Estimates for ideal, clean interfaces

Q: What does ML-predicted r2SCAN+rVV10 give for α-Pt₂Si(100) on rhombohedral KHoS₂(101̄4) (remark: this method failed a lab check: work of separation)?
A: The work of separation is 1.1 J m⁻².

Q: What does ML-predicted r2SCAN+rVV10 give for hexagonal Nb₂GaC(0001) on C15 ZrW₂(111)?
A: The work of separation is 6.3 J m⁻².

Q: What does ML-predicted r2SCAN+rVV10 give for Ag(001) on WSi-ended W5Si3(110) (W5Si3 structure) (remark: this method has passed no lab check, and failed one on pairs that react)?
A: The work of separation is 2.8 J m⁻².

Q: What does ML-predicted r2SCAN+rVV10 give for tetragonal Nb₅Si₃(100) on orthorhombic Sr₃GeO(010) (remark: this method failed a lab check: work of separation)?
A: The work of separation is 1.7 J m⁻².

Q: What does ML-predicted r2SCAN+rVV10 give for Pm-3m YZn(110) on R-3 ZnTiO3(0001) (remark: this method failed a lab check: work of separation)?
A: The work of separation is 2.5 J m⁻².

Q: What does ML-predicted r2SCAN+rVV10 give for P-3m1 Ta2C(01-11) on I-42m V3S(110)?
A: The work of separation is 3.3 J m⁻².

Task: estimate the ML-predicted r2SCAN+rVV10 result for TaN(112̄0) [P6̄m2] on cubic TmAu(111).
Answer: work of separation 3.2 J m⁻²

Q: What does ML-predicted r2SCAN+rVV10 give for tetragonal LaOCl(001) on tetragonal ZnSnP₂(100)?
A: The work of separation is 0.3 J m⁻².

Task: estimate the ML-predicted r2SCAN+rVV10 result for P63/mmc Ta3AlC2(0001) on P21 Te2O5(001) (remark: this method failed a lab check: work of separation).
Answer: work of separation 3.5 J m⁻²

Task: estimate the ML-predicted r2SCAN+rVV10 result for trigonal PtSe₂(0001) on hexagonal Hf(101̄0).
Answer: work of separation 2.4 J m⁻²

Q: What does ML-predicted r2SCAN+rVV10 give for a Fe(110)/KTaO₃(110) (cubic perovskite type) stack (remark: this method failed a lab check: a work of adhesion's change between two substrates)?
A: The work of separation is 1.2 J m⁻².

Task: estimate the ML-predicted r2SCAN+rVV10 result for Pm-3m TiRu(100) on Fm-3m TaN(100).
Answer: work of separation 4.9 J m⁻²

Task: estimate the ML-predicted r2SCAN+rVV10 result for B2 ErMg(110) on cubic RbCaF₃(110) (remark: this method failed a lab check: work of separation).
Answer: work of separation 1.1 J m⁻²

Q: What does ML-predicted r2SCAN+rVV10 give for L12 Ni₃Si(100) on C15 HfMo₂(110)?
A: The work of separation is 5.2 J m⁻².

Task: estimate the ML-predicted r2SCAN+rVV10 result for tetragonal MnIr(112) on rhombohedral KYS₂(0001) (remark: this method failed a lab check: work of separation).
Answer: work of separation 0.5 J m⁻²

Q: What does ML-predicted r2SCAN+rVV10 give for orthorhombic Hf₃AlN(021) on trigonal Co₂AlSi₂(0001)?
A: The work of separation is 3.9 J m⁻².

Q: What does ML-predicted r2SCAN+rVV10 give for orthorhombic YGe(010) on orthorhombic NiSi(011)?
A: The work of separation is 2.4 J m⁻².

Q: What does ML-predicted r2SCAN+rVV10 give for trigonal Sb₂Te(0001) on orthorhombic MgSiN₂(010) (remark: this method failed a lab check: work of separation)?
A: The work of separation is 0.4 J m⁻².

Q: What does ML-predicted r2SCAN+rVV10 give for fcc Cu(100) on α-Cr₂O₃(0001) (remark: this method failed a lab check: work of separation)?
A: The work of separation is 1.8 J m⁻².

Q: What does ML-predicted r2SCAN+rVV10 give for hexagonal TaB₂(0001) on cubic Li₃Sb(111) (remark: this method failed a lab check: work of separation)?
A: The work of separation is 1.6 J m⁻².

Q: What does ML-predicted r2SCAN+rVV10 give for orthorhombic ZrSi(010) on orthorhombic YCuS₂(100) (remark: this method failed a lab check: work of separation)?
A: The work of separation is 0.9 J m⁻².

Q: What does ML-predicted r2SCAN+rVV10 give for rutile IrO₂(110) on cubic CdTe(100) (remark: this method failed a lab check: work of separation)?
A: The work of separation is 1.3 J m⁻².

Q: What does ML-predicted r2SCAN+rVV10 give for Fm-3m Li2Te(111) on R-3m RbLuSe2(11-20)?
A: The work of separation is 0.5 J m⁻².

Q: What does ML-predicted r2SCAN+rVV10 give for tetragonal FeNi(001) on monoclinic HfS₃(001) (remark: this method failed a lab check: work of separation)?
A: The work of separation is 2.6 J m⁻².